Estimated by a model fitted to DFT

| Crystal | Case | Theory | Migration barrier [eV] |
|---|---|---|---|
| polar orthorhombic hafnium oxide | selenium–vacancy pair moving on the oxygen sublattice, 2+ charge state | surrogate r²SCAN | 2.01 |